Wherever a method is named below, the value is a machine-learned estimate of what it would give, not a calculation or measurement. Some random noise has been added.

Here the neutral-pair binding energy for cubic BN in which the N monovacancy has captured an extra Hf atom between lattice sites is given by ML-estimated HSE06 as about 6.9 eV.
System: the Cu interstitial paired with the Nb-on-Hf substitution at nearest-neighbour distance in polar orthorhombic HfO2; functional: ML-estimated HSE06; neutral-state binding energy: 1.1 eV.
With the ML-estimated r2SCAN functional, the bulk-to-interface segregation energy for Mg occupying one Si site at the interface that Si(001) forms with Tl (remark: an idealized interface) works out to about -2.5 eV.
Q: What is the ML-estimated r2SCAN segregation energy per atom (most stable interface position minus a position inside the semiconductor) for substitutional P at the plane of contact between YGa2 and Si(111) (remark: an idealized interface)? A: -0.95 eV.
Density functional theory with ML-estimated HSE06 puts the binding energy for an interstitial Hf atom as a nearest neighbour of Al occupying one W site in bulk 2H-WS2 (remark: all defects neutral) at about 1.34 eV.
Q: What is the ML-estimated HSE06 binding energy (drop in energy from two distant neutral defects to one neutral pair) for Sr occupying one C site and substitutional W on the C site on neighbouring sites in C? A: about 2.4 eV.
In the case of the TiN(001)/Mo-ended Mo2B(001) (CuAl2 structure) boundary decorated with Ti at 0.58 monolayer coverage (remark: this method has passed no lab check, and failed one on pairs that react), the work of separation from ML-estimated r2SCAN+rVV10 is 3.5 J/m2.
According to ML-estimated HSE06, the binding energy (drop in energy from two distant neutral defects to one neutral pair) for Au occupying one Ge site and the Cu_i defect in adjacent positions in the Ge (Fd-3m) lattice equals 0.87 eV.
Turning to Au(001) on Ru-ended RuSi(111) (caesium chloride structure) with 0.76 ML of H where the two meet (remark: not checked against measurements), the ML-estimated r2SCAN relaxed work of separation (cost per unit area of detaching the film, with the impurity on the more favourable face) amounts to 1.28 J/m².
[ML-estimated r2SCAN] The segregation energy (minimum dopant energy over interface sites minus its energy within the semiconductor) for Mg on a host lattice site at the interface between VSi2 and Ge(001) (remark: an idealized interface) is -0.69 eV.
We report the ML-estimated HSE06 pairing energy (isolated neutral defects minus neutral pair, positive if bound) for an interstitial Cu atom as a nearest neighbour of substitutional vanadium on the Ge site in SiGe, ordered as zinc blende (the real alloy is random) as about 2.21 eV.
[ML-estimated r2SCAN] The impurity-modified work of separation for Ru(0001)/rock salt-type ZrC(110) with a sheet density of 1.3e15 C atoms per cm² between film and substrate (remark: not checked against measurements) is 3.2 J/m2.
